These calculated values have been blurred a little, so none is exact.

With approximate HSE06, the migration barrier in the (0 0 1) plane for Cr diffusing interstitially in InGaAs₂ (P4̄m2, #115, ordered zinc-blende, singly positive, unpaired electrons: 5) is 0.42 eV.
In approximate r2SCAN, the E_bind for (N_O–Sc_Hf)²⁻ from N_O⁻ + Sc_Hf⁻ (isolated defects minus complex) associated with N on O's site next to Sc on Hf's site in HfO2 (Pca21) is 0.0 eV.
Evaluating the band offset VBM(bottom layer) − VBM(top layer) for a HfNI/PtSe₂ heterobilayer (remark: this method failed a lab check: barrier for holes) with approximate r²SCAN+rVV10 with HSE06 band edges gives -0.4 eV.
The approximate HSE06 functional places the E_bind for (C_N–V_O)²⁻ from C_N⁻ + V_O⁻ (isolated defects minus complex) for the C_N–V_O center in Si₂N₂O (Cmc2₁, #36) at about -0.54 eV.
The short answer is that the approximate r2SCAN energy of the lowest-lying structure found with net charge -3 and pair distance 3.93 Å, referenced to the closest pair for the F_O–V_Ge center in rutile GeO₂ (P4₂/mnm, #136) (remark: F_O–v_Ge can rearrange into a lower defect) is 1.8 eV.
For a system consisting of the N_S–Re_Mo center in 2H-MoS₂ (remark: the donor level of Re_Mo is probably too deep), the approximate HSE06 E_bind for neutral pair from neutral constituents (isolated defects minus complex) is 1.11 eV.
Question: For a MgSb₂O₆(100) (P4₂/mnm)/BaZrO₃(100) (Pm3̄m) junction, what is the separation work in approximate r²SCAN+rVV10? Answer: about 1.38 J m-2.
The approximate HSE06 prediction for the donor level (+/0) above Ev of the Be_Ga–Liᵢ center in monoclinic Ga₂O₃ is about 0.76 eV.
Evaluating the E_bind for (C_N–V_N)⁻ from C_N⁻ + V_N⁰ (isolated defects minus complex) for C on N's site next to a vacancy of N in BN (F-43m) (remark: C_N–v_N can rearrange into a lower defect; v_N can rearrange into a lower defect) with approximate PBE0 gives 0.5 eV.
Using approximate r2SCAN, we find that the three-dimensional migration energy for La diffusing interstitially in SiC (F4̄3m, #216, 3C, triply positive) is 3.3 eV.
Applied to the In_Ge–V_Ge center in Ge, approximate HSE06 gives the E_bind for neutral pair from neutral constituents (isolated defects minus complex) as 1.6 eV.
With the approximate HSE06 + SOC functional, the band offset CBM(second layer) − CBM(first layer) for the InP/ZnS₀.₃₁₂₅Te₀.₆₈₇₅ heterojunction, (110) orientation, at the in-plane lattice constant of InP (remark: this method failed a lab check: barrier for electrons) works out to about 0.36 eV.
Question: For the N_O–Fᵢ center in monoclinic HfO₂ (remark: N_O–F_i(0) can rearrange into a lower defect; N_O–F_i can rearrange into a lower defect), what is the transition level (0/2−) above Ev in approximate r2SCAN? Answer: about 1.86 eV.
Within the approximate r2SCAN approximation, the transfer energy from bulk Ge to bulk GaAs for interstitial oxygen at the interface of GaAs grown on (001)-oriented germanium (1.55×10¹⁴ per cm²) (remark: a nearly equal site gives another shift) takes the value about 0.5 eV.
The approximate HSE06 result for the donor level (+/0) below Ec of a vanadium atom occupying a Si lattice site in 4H-SiC is 1.91 eV.
For the Hg₀.₁₈₇₅Cd₀.₈₁₂₅Se/Hg₀.₃₁₂₅Cd₀.₆₈₇₅Se heterojunction, (001) orientation, at the in-plane lattice constant of GaSb, approximate HSE06 + SOC gives the band offset VBM(first layer) − VBM(second layer) as -0.03 eV.
When Si diffusing interstitially in GaN (net charge +4) (remark: In r2SCAN another form that isn't compact lies up to 0.1 eV below the one that the barrier counts from) is treated with approximate r2SCAN, the upper bound to the energy barrier for migration in three dimensions is 2.1 eV.
The short answer is that the approximate r2SCAN solute–vacancy pair binding energy (negative = repulsive) for V_Al-mediated Ta_Al diffusion in Al is about 0.1 eV.
